Estimates, from a fitted model

Each compound, then its ML-estimated elastic constant C33 [GPa]
CuRu = 300
Ho2Ta3NO9 = 350
CsCdI3 = 28
C3Nb5 = 430
B3Au5 = 210
B2SiPd5 = 250
ErAl9Ru4Ge6 = 250
RuAl3 = 200